Estimates, from a fitted model

compound | ML-estimated band gap [eV]
Ho₂InH₅S₂O₁₃ = 5.46
Na₂TeMo₂O₉ = 3.58
Al₀.₇₈In₀.₂₂N = 4.13
TlK₃Sb₂ = 0.55
CsMgN = 1.61
In0.11Al0.9Sb0.89P0.1 = 1.47
Mg₀.₂₅Zn₀.₇₅SnAs₂ = 0.78
Li₀.₉₅Zn₀.₀₃Ge₁.₉₇Ga₀.₀₅N₃ = 3.81